Learned estimates of DFT results for known or invented materials (not first-principles results):

ML-DFT-r2SCAN predicts that SO$_{3}$ (space group R$\bar{3}$c, No. 167) (remark: without LO-TO splitting) has a highest zone-center phonon frequency of 1005 cm⁻¹. ML-DFT-r2SCAN predicts that Cs3CdH5 (space group I4/mcm) (remark: without LO-TO splitting) has a highest zone-center phonon frequency of 1445 cm⁻¹. ML-DFT-r2SCAN predicts that Ca$_{2}$Ag$_{3}$CoO$_{6}$ (space group C2/m, No. 12) (remark: without LO-TO splitting) has a highest zone-center phonon frequency of 591 cm⁻¹. ML-r²SCAN+rVV10 predicts that GeMgS$_{2}$ (space group P2$_{1}$/m, No. 11) (remark: without LO-TO splitting) has a highest zone-center phonon frequency of 359 cm⁻¹. ML-r²SCAN+rVV10 predicts that Sb2S3 (space group C2/m) (remark: without LO-TO splitting) has a highest zone-center phonon frequency of 335 cm⁻¹. ML-DFT-r2SCAN predicts that Ti$_{4}$RuO$_{10}$ (space group P4$_{2}$/mnm, No. 136) (remark: without LO-TO splitting) has a highest zone-center phonon frequency of 812 cm⁻¹. ML-r²SCAN+rVV10 predicts that SbCl$_{3}$ (space group Pnma, No. 62) (remark: without LO-TO splitting) has a highest zone-center phonon frequency of 334 cm⁻¹. ML-DFT-r2SCAN predicts that CaCeAs2 (space group R-3m) (remark: without LO-TO splitting) has a highest zone-center phonon frequency of 219 cm⁻¹. ML-DFT-r2SCAN predicts that KRbTiTeH$_{2}$F$_{12}$ (space group Pm, No. 6) (remark: without LO-TO splitting) has a highest zone-center phonon frequency of 3045 cm⁻¹. ML-DFT-r2SCAN gives Ge$_{2}$Bi$_{2}$PdSe$_{2}$ (space group P$\bar{4}$b2, No. 117) (remark: without LO-TO splitting) a highest zone-center phonon frequency of 214 cm⁻¹. ML-r²SCAN+rVV10 gives AgCd$_{2}$GaS$_{4}$ (space group I$\bar{4}$2m, No. 121) (remark: without LO-TO splitting) a highest zone-center phonon frequency of 344 cm⁻¹. ML-r²SCAN+rVV10 gives AuSeO$_{4}$ (space group P$\bar{1}$, No. 2) (remark: without LO-TO splitting) a highest zone-center phonon frequency of 902 cm⁻¹. ML-r²SCAN+rVV10 gives LaMnInTe$_{3}$ (space group Pnma, No. 62) (remark: without LO-TO splitting) a highest zone-center phonon frequency of 193 cm⁻¹. ML-r²SCAN+U predicts that KLa$_{7}$Ni$_{3}$O$_{17}$ (space group R$\bar{3}$m, No. 166) (remark: without LO-TO splitting) has a highest zone-center phonon frequency of 685 cm⁻¹. ML-DFT-r2SCAN gives ScMgGe$_{2}$ (space group Cmcm, No. 63) (remark: without LO-TO splitting) a highest zone-center phonon frequency of 285 cm⁻¹. ML-DFT-r2SCAN gives Ho$_{2}$MnGe$_{4}$O$_{12}$ (space group P$\bar{1}$, No. 2) (remark: without LO-TO splitting) a highest zone-center phonon frequency of 877 cm⁻¹. ML-DFT-r2SCAN predicts that Ni2FeGe (space group P4/mmm) (remark: without LO-TO splitting) has a highest zone-center phonon frequency of 286 cm⁻¹. ML-DFT-r2SCAN predicts that BaGe$_{2}$B$_{2}$O$_{8}$ (space group P$\bar{3}$m1, No. 164) (remark: without LO-TO splitting) has a highest zone-center phonon frequency of 1152 cm⁻¹. ML-DFT-r2SCAN predicts that Ti4Mn4GeB12 (space group P-62c) (remark: without LO-TO splitting) has a highest zone-center phonon frequency of 901 cm⁻¹. ML-r²SCAN+rVV10 gives NaCaSnTaN$_{4}$ (space group R3m, No. 160) (remark: without LO-TO splitting) a highest zone-center phonon frequency of 733 cm⁻¹. ML-DFT-r2SCAN gives CoRh$_{2}$ (space group P4/mmm, No. 123) (remark: without LO-TO splitting) a highest zone-center phonon frequency of 242 cm⁻¹. ML-DFT-r2SCAN gives YAl (space group R$\bar{3}$m, No. 166) (remark: without LO-TO splitting) a highest zone-center phonon frequency of 314 cm⁻¹. ML-r²SCANh gives Hf2RhIrBi2 (space group Pm) (remark: without LO-TO splitting) a highest zone-center phonon frequency of 191 cm⁻¹. ML-r²SCAN+U predicts that Ni-diopside (CaNiSi$_{2}$O$_{6}$) (remark: without LO-TO splitting) has a highest zone-center phonon frequency of 1042 cm⁻¹. ML-DFT-r2SCAN predicts that Pb$_{5}$Nb$_{3}$O$_{12}$F (space group P6$_{3}$/m, No. 176) (remark: without LO-TO splitting) has a highest zone-center phonon frequency of 873 cm⁻¹. ML-r²SCAN+rVV10 predicts that Y$_{2}$GeBr$_{2}$ (space group P$\bar{3}$m1, No. 164) (remark: without LO-TO splitting) has a highest zone-center phonon frequency of 227 cm⁻¹. ML-DFT-r2SCAN predicts that NiP2TeO9 (space group Pnma) (remark: without LO-TO splitting) has a highest zone-center phonon frequency of 1237 cm⁻¹. ML-r²SCAN+rVV10 predicts that TaYTe$_{2}$ (space group Pmn2$_{1}$, No. 31) (remark: without LO-TO splitting) has a highest zone-center phonon frequency of 209 cm⁻¹. ML-DFT-r2SCAN gives rhombohedral CsSmO₂ (space group R-3m) (remark: without LO-TO splitting) a highest zone-center phonon frequency of 448 cm⁻¹. ML-r²SCAN+U+rVV10 gives KHMnI$_{4}$ (space group I$\bar{4}$, No. 82) (remark: without LO-TO splitting) a highest zone-center phonon frequency of 953 cm⁻¹. ML-r²SCAN+U gives Sr$_{2}$Fe(OH)$_{6}$ (space group P2$_{1}$/c, No. 14) (remark: without LO-TO splitting) a highest zone-center phonon frequency of 3710 cm⁻¹. ML-r²SCANh predicts that Ba$_{2}$YNpO$_{6}$ (space group C2/m, No. 12) (remark: without LO-TO splitting) has a highest zone-center phonon frequency of 725 cm⁻¹.